Read every value below as a machine-learned estimate of what the stated method would give, not as a calculation or measurement. Some random noise has been added.

Checked the ML-estimated HSE06 hybrid DFT binding energy (neutral pair from neutral constituents, energy cost of separating the pair) for Pd on C's site next to Y on C's site in C (Fd-3m) and got about 2.1 eV.
In the case of Ta2B (101) covered first with B at 6.1 atoms per nm² and then with Au (001) (remark: not checked against measurements), the relaxed interfacial work of separation from ML-estimated r2SCAN meta-GGA is 2.6 J m⁻².
This section concerns Cr (110)/TiSi-ended Ti5Si3 (10-11) with N at 1/2 monolayer coverage between film and substrate (remark: this method has passed no lab check, and failed one on pairs that react), whose relaxed work of separation in ML-estimated r²SCAN+rVV10 is 3.22 J m⁻².
What does ML-estimated HSE06 hybrid DFT give for the association energy (neutral pair from neutral constituents, isolated defects minus complex) of a pair made of chromium in an interstitial position and copper in an interstitial position (Cr_i–Cu_i) in 3C-silicon carbide (F-43m, no. 216)? about 1.09 eV.
Question: For the Pt (001)-on-Y2Si2O7 (110) interface carrying Ti at 8.8 atoms per nm² (remark: this method failed a lab check: a work of adhesion's change between two substrates), what is the relaxed work of separation (cost per unit area of detaching the film, with the impurity on the more favourable face) in ML-estimated r²SCAN+rVV10? Answer: 1.4 J m⁻².
The table lists the ML-estimated r2SCAN meta-GGA relaxed work of separation (impurity left on the energetically preferred surface) for the Ag (111)/Pd2Si (10-11) junction incorporating Zr at 0.17 monolayer coverage (remark: not checked against measurements) as 2.0 J m⁻².
For reference, the ML-estimated HSE06 hybrid DFT total binding energy for the dopant-decorated vacancy Ga4V in Ge (germanium) (remark: all defects neutral) is 2.23 eV.
For reference, the ML-estimated HSE06 hybrid DFT pairing energy (neutral defects, positive = bound) for the hafnium-gold pair (Hf(Si)–Au(i)) in diamond cubic Si (Fd-3m, cubic) is 2.9 eV.
For an O monovacancy paired with an In atom occupying a Sr lattice site in tetragonal SrTiO3, the E_b (energy cost of separating the pair) for neutral defects expected from ML-estimated HSE06 hybrid DFT is 1.0 eV.
Checked the ML-estimated r²SCAN+rVV10 relaxed work of adhesion for the La (001)/Hf-ended SrHfO3 (101) boundary decorated with 3.8 F atoms per square nanometre (remark: this method failed a lab check: a work of adhesion's change between two substrates) and got 1.5 J m⁻².
For reference, the ML-estimated r2SCAN meta-GGA work of separation after relaxation for W (110) on C-ended W2C (110) with 0.45 ML of B trapped beneath the film (remark: not checked against measurements) is about 3.5 J m⁻².
